{"compound": "Mo6 Nb1 V5", "space_group": "Immm, no. 71", "method": "ML-r2SCAN", "wavelength (dip in reflectance) [nm]": 433}
{"compound": "Ca2 Ge4 P3 S1", "space_group": "P-4m2, no. 115", "method": "ML-r2SCAN", "wavelength (dip in reflectance) [nm]": 572}
{"compound": "La3GaAl3Ge2", "space_group": "P-62m", "method": "ML-r2SCAN", "wavelength (dip in reflectance) [nm]": 528}
{"compound": "Al3 N4 P2 Ta2", "space_group": "I4/mmm, no. 139", "method": "ML-r2SCAN", "wavelength (dip in reflectance) [nm]": 566}
{"compound": "Ir1 La2 Sr1", "space_group": "R3m, no. 160", "method": "ML-r2SCAN", "wavelength (dip in reflectance) [nm]": 458}
{"compound": "Cu2 Sc3 Zn1", "space_group": "P-3m1, no. 164", "method": "ML-r2SCAN", "wavelength (dip in reflectance) [nm]": 476}
{"compound": "Mg1 Nb1 Pt6", "space_group": "P4/mmm, no. 123", "method": "ML-r2SCAN", "wavelength (dip in reflectance) [nm]": 566}
{"compound": "Ba2 Mn1 Nd1 O6", "space_group": "Fm-3m, no. 225", "method": "ML-r2SCAN", "wavelength (dip in reflectance) [nm]": 629}
{"compound": "Cu2Ag5PtF16", "space_group": "Pm", "method": "ML-r2SCAN", "wavelength (dip in reflectance) [nm]": 526}
{"compound": "In6 Lu1 O8", "space_group": "Fm-3m, no. 225", "method": "ML-r2SCAN", "wavelength (dip in reflectance) [nm]": 588}
{"compound": "Bi1 Co1 La1 Pt1 Sn1", "space_group": "P4/nmm, no. 129", "method": "ML-r2SCAN", "wavelength (dip in reflectance) [nm]": 475}
{"compound": "Cu1 Mg1 Ru1 Zn1", "space_group": "Pmmm, no. 47", "method": "ML-r2SCAN", "wavelength (dip in reflectance) [nm]": 470}
{"compound": "Re2Ru3Ir7", "space_group": "Amm2", "method": "ML-r2SCAN", "wavelength (dip in reflectance) [nm]": 625}
{"compound": "Ag3 Al1 Au2", "space_group": "P6/mmm, no. 191", "method": "ML-r2SCAN", "wavelength (dip in reflectance) [nm]": 464}
{"compound": "Ag3 Cl3 F1", "space_group": "Cmcm, no. 63", "method": "ML-r2SCAN+rVV10", "wavelength (dip in reflectance) [nm]": 581}
{"compound": "Au2 Hf2 Zn15", "space_group": "R-3m, no. 166", "method": "ML-r2SCAN", "wavelength (dip in reflectance) [nm]": 541}